Estimated by a model fitted to DFT

| crystal | theory | remark | ideal work of separation [J/m^2] |
|---|---|---|---|
| HoRh(100) covered by Ta$_{2}$Se(001) | surrogate r²SCAN+rVV10 | - | 1.96 |
| Sb(0001) on HfSi2(111) (C49 structure) | surrogate r²SCAN+rVV10 | this method has passed no lab check, and failed one on pairs that react | 0.8 |
| TiSi$_{2}$(010) (Cmcm) covered by PaIr$_{3}$(110) | surrogate r²SCAN+rVV10 | - | 4.84 |
| CoF$_{2}$(100) covered by Pb$_{3}$O$_{4}$(100) | surrogate r²SCAN+rVV10 | - | 0.75 |
| SrTl(111) covered by SrPd$_{2}$(111) | surrogate r²SCAN+rVV10 | - | 1.92 |
| Fe$_{2}$B(001) covered by HfSi(001) | surrogate r²SCAN+rVV10 | - | 3.82 |
| TaB(010) covered by LaPb$_{3}$(100) | surrogate r²SCAN+rVV10 | - | 2.68 |
| CsCuO(100) covered by TaC(100) | surrogate r²SCAN+rVV10 | this method failed a lab check: work of separation | 1.05 |
| Nb$_{5}$B$_{6}$(010) covered by PdSb$_{2}$(110) | surrogate r²SCAN+rVV10 | - | 3.3 |
| tetragonal GeO$_{2}$(110) covered by NbAs(103) | surrogate r²SCAN+rVV10 | this method failed a lab check: work of separation | 0.61 |
| TmAu(110) covered by Cu$_{3}$Sn(100) | surrogate r²SCAN+rVV10 | - | 2.4 |
| NaMgAs(101) covered by HoRh(100) | surrogate r²SCAN+rVV10 | this method failed a lab check: work of separation | 1.68 |
| I4/mmm NbGa3(101) on P42/mnm MoO2(001) | surrogate r²SCAN+rVV10 | - | 1.72 |
| hexagonal GaN(10-10) covered by NbB$_{2}$(10-11) | surrogate r²SCAN+rVV10 | this method failed a lab check: work of separation | 1.73 |
| MnTe(0001) covered by FePt(101) | surrogate r²SCAN+rVV10 | this method failed a lab check: work of separation | 1.32 |
| Ni$_{3}$Ge(100) covered by Cr$_{2}$AlC(0001) | surrogate r²SCAN+rVV10 | - | 5.85 |
| Cu$_{3}$AsS$_{4}$(010) covered by AlSb(110) | surrogate r²SCAN+rVV10 | - | 0.9 |
| CuAu(001) covered by Gd$_{2}$BiO$_{2}$(101) | surrogate r²SCAN+rVV10 | - | 1.62 |
| hexagonal CuAlO$_{2}$(11-20) covered by monoclinic HfZrO$_{4}$(10-2) [ferroelectric hafnia (210)] | surrogate r²SCAN+rVV10 | - | 2.02 |
| Cu$_{3}$TaS$_{4}$(110) covered by YF$_{3}$(010) | surrogate r²SCAN+rVV10 | - | 0.37 |
| Zr(0001) on B-ended NbB2(0001) (aluminium diboride structure) | surrogate r²SCAN+rVV10 | this method has passed no lab check, and failed one on pairs that react | 7.1 |
| P42/mnm RuO2(110) on R-3m Ca2AsI(0001) | surrogate r²SCAN+rVV10 | this method failed a lab check: work of separation | 0.34 |
| KLaO$_{2}$(10-14) covered by Ti$_{2}$AlC(0001) | surrogate r²SCAN+rVV10 | this method failed a lab check: work of separation | 1.36 |
| Nb$_{3}$Sn(100) covered by Zr$_{3}$Si(100) | surrogate r²SCAN+rVV10 | - | 4.05 |
| Fm-3m ThP(100) on I-42d ZnSnAs2(100) | surrogate r²SCAN+rVV10 | this method failed a lab check: work of separation | 1.43 |
| Y$_{3}$TaO$_{7}$(100) covered by Si$_{3}$Ge(112) [diamond structure (110)] | surrogate r²SCAN+rVV10 | - | 1.5 |
| Cmce BaB2Se6(001) on F-43m GaP(110) | surrogate r²SCAN+rVV10 | - | 0.27 |
| Os(0001) covered by CuAl$_{2}$(110) | surrogate r²SCAN+rVV10 | - | 4.62 |
| interface between La(111) and AlF$_{3}$(01−12) | surrogate r²SCAN+rVV10 | this method failed a lab check: a work of adhesion's change between two substrates | 1.06 |
| tetragonal BaTiO$_{3}$(210) covered by YGe(010) | surrogate r²SCAN+rVV10 | this method failed a lab check: work of separation | 1.84 |
| CdBr$_{2}$(0001) covered by K$_{3}$Bi(0001) | surrogate r²SCAN+rVV10 | - | 0.29 |
| LuPO$_{4}$(100) covered by YPO$_{4}$(100) | surrogate r²SCAN+rVV10 | - | 1.93 |